Surrogate-model predictions for materials that may not exist

formula; theory; remark; unrelaxed work of separation [J/m²]
crystalline Ta3HfC4 on amorphous ZrO2; ML-r²SCAN; a learned potential made the glass; 2.2
Cd3Ag/a-ZrO2 interface; ML-r²SCAN; a learned potential made the glass; 0.5
ReCu/a-ZrO2 interface; ML-r²SCAN; a learned potential made the glass; 1.6
crystalline TaZrN2/a-HfO2 interface, interfacial oxygen 7 nm⁻²; ML-r²SCAN; a learned potential made the glass; 4.5
largely disordered PbTi on amorphous HfO2 with 2 O/nm² between them; ML-r²SCAN; a learned potential made the glass; 2.6
BaCo/a-HfO2 interface, interfacial oxygen 7 nm⁻²; ML-r²SCAN; a learned potential made the glass; 2.6
CoTc/a-ZrO2 interface; ML-r²SCAN; a learned potential made the glass; 2.5
crystalline MoTiN2/a-HfO2 interface, interfacial oxygen 2 nm⁻²; ML-r²SCAN; a learned potential made the glass; 3.5